Estimates, from a fitted model

# ML-estimated bandgap [electronvolts]; ML-estimated formation enthalpy [eV/atom]; ML-estimated melting point [K]
Ce₂.₉₆Tb₀.₀₄Ag₀.₈₁SnS₇ = 1.94 -1.8 1655
AgCs₂IF₂ = 3.57 -2.0 769
Eu₂Sb₀.₉₇Pr₀.₀₃Se₅As = 1.13 -1.1 1106
GaSnKS₄ = 2.81 -0.9 1028
Pnma KBaAsS₄ = 2.90 -1.2 1020
VPSe4 = 0.96 -0.47 985
P6₃mc Au₀.₆₄In₀.₀₅₂Al₀.₀₇₈Ga₀.₂₃N = 1.30 0.20 1119
CuIn₀.₇Al₀.₃Se₂ = 1.34 -0.60 1267